# Properties predicted by machine learning for possibly hypothetical materials

We ran ML-r²SCAN+rVV10 on amorphous aluminum silicon boron titanium oxide (Si/(Al+Si+B+Ti) = 0.26, B/(Al+Si+B+Ti) = 0.19, Ti/(Al+Si+B+Ti) = 0.14) (remark: a learned potential made the glass) and found that its formation energy is -3.00 eV/atom.
We ran ML-r2SCAN on amorphous Si-La (27 at.% La, balance Si) (remark: a learned potential made the glass) and found that its formation energy is -0.32 eV/atom.
When amorphous yttrium hafnium lanthanum zirconium oxide (Hf/(Y+Hf+La+Zr) = 0.27, La/(Y+Hf+La+Zr) = 0.19, Zr/(Y+Hf+La+Zr) = 0.06) is calculated with ML-r²SCAN+rVV10 (remark: a learned potential made the glass), the formation energy is -3.77 eV/atom.
When amorphous Si77B23 oxynitride with 20% N is calculated with ML-r²SCAN+rVV10 (remark: a learned potential made the glass), the formation energy is -2.43 eV/atom.
When amorphous Co50Ni37Hf13 is calculated with ML-r2SCAN (remark: a learned potential made the glass), the formation energy is -0.05 eV/atom.
We ran ML-r²SCAN+rVV10 on amorphous Sr42Ta40Nb18 oxide (remark: a learned potential made the glass) and found that its formation energy is -3.18 eV/atom.
When amorphous Si0.738N0.262:H (35 at.% H, 2.247 g/cm3) is calculated with ML-r²SCAN+rVV10 (remark: a learned potential made the glass), the formation energy is -0.18 eV/atom.
We ran ML-r²SCAN+rVV10 on amorphous aluminum bismuth calcium oxide (Bi/(Al+Bi+Ca) = 0.24, Ca/(Al+Bi+Ca) = 0.07) (remark: a learned potential made the glass) and found that its formation energy is -2.77 eV/atom.